Estimates, from a fitted model

# ML-estimated band-gap energy [eV]; ML-estimated highest phonon frequency [cm-1]; ML-estimated bulk modulus [GPa]; ML-estimated volume per atom [Å³]
Br6Cs3Pr 5.1, 166, 13.2, 43
B4LiNiO9Pb 3.4, 1358, 117, 9.6
La2Rb2Se2SnTe4 1.3, 222, 20.1, 36
Cd4Si3O9F2 4.8, 1032, 113, 12.3
Ag2HgS4Si 2.2, 543, 58, 22
Bi2Hg3I8Se2 2.0, 187, 17.5, 37
GaP0.89Sb0.11 1.9, 378, 83, 21
HLaNb2O7 (space group I4_1/acd) 3.7, 1740, 97, 12.8
Zn0.25Cu0.75GeO3 2.8, 796, 178, 10.0
Cs0.8K0.2NdNb2O7 3.6, 916, 86, 15.1
O6SbScZn2 3.9, 727, 178, 11.1
Ba2LaO6Ta 4.5, 779, 130, 16.1
BLiS3Zn 3.7, 755, 55, 17.7
Mg0.27Mn0.73SiN2 3.7, 970, 186, 10.9
Mn6O23P4PdS2 3.0, 1339, 80, 12.5
AsBrTe 1.5, 234, 21.1, 29
Co2O3Pb2S2 1.1, 584, 66, 16.8
Ge3S11Sr2Zn3 3.1, 441, 43.6, 23
BiHgO4Sn 2.5, 723, 75, 15.6
Ba2LaInSe5 2.3, 237, 42.2, 30
AlLi5S4 4.5, 511, 42.8, 16.8
Zn4S0.96Se0.04 1.5, 285, 62, 18.0
Ba0.01Sr2.99Sn2N4 1.3, 648, 81, 18.2
F6HfO2Y2 6.9, 701, 112, 12.7
TlCr0.75Fe0.25S2 0.9, 367, 45.9, 21
Ti0.25Si0.75O2 4.7, 1186, 65, 13.3
SrErO(BO3) 6.0, 1344, 115, 13.0
Cs0.4K0.6InTe2O6 3.9, 757, 39.0, 17.0
Li0.5Zn0.5Ge1.65B0.35N3 3.7, 1020, 151, 11.0
C12H4Cl2I2O2S4 2.0, 3293, 10.8, 16.5
Ba2PSbSe5 1.7, 414, 28.7, 30
Br4H8O4Si (space group P-42_1c) 5.9, 3052, 12.4, 15.4